{"compound": "a-As₀.₃₆Se₀.₃₃S₀.₃₁", "method": "ML-r²SCAN+rVV10", "remark": "a learned potential made the glass", "E [GPa]": 14.1}